{"compound": "hexagonal Na3As(0001)/cubic Lu2O3(100) junction", "method": "ML-r2SCAN+rVV10 with HSE06 band edges", "valence band offset Ev(film) − Ev(substrate) [eV]": 3.1}
{"compound": "Cmcm InPO4(010) on Cmcm Ta3N5(001)", "method": "ML-r2SCAN+rVV10 with HSE06 band edges", "valence band offset Ev(film) − Ev(substrate) [eV]": -2.8}
{"compound": "tetragonal ZnSiAs2(110)/orthorhombic SrGd2O4(100) junction", "method": "ML-r2SCAN+rVV10 with HSE06 band edges", "remark": "4f levels left out", "valence band offset Ev(film) − Ev(substrate) [eV]": 1.6}
{"compound": "hexagonal TlInS2(10-12)/rhombohedral MoS2(0001) junction", "method": "ML-r2SCAN+rVV10 with HSE06 band edges", "valence band offset Ev(film) − Ev(substrate) [eV]": 0.3}
{"compound": "R-3m NaLuS2(10-14) on C2/c GdNbO4(010)", "method": "ML-r2SCAN+rVV10 with HSE06 band edges", "remark": "4f levels left out", "valence band offset Ev(film) − Ev(substrate) [eV]": 2.7}
{"compound": "rhombohedral Ba2PCl(10-14)/rhombohedral RbIO3(11-20) junction", "method": "ML-r2SCAN+rVV10 with HSE06 band edges", "valence band offset Ev(film) − Ev(substrate) [eV]": 2.6}
{"compound": "cubic SnF3(110)/cubic BaO(100) junction", "method": "ML-r2SCAN+rVV10 with HSE06 band edges", "valence band offset Ev(film) − Ev(substrate) [eV]": -1.5}
{"compound": "monoclinic YNbO4(22-1)/tetragonal ZnSiAs2(100) junction, coincidence cell 4", "method": "ML-r2SCAN+rVV10 with HSE06 band edges", "valence band offset Ev(film) − Ev(substrate) [eV]": -3.6}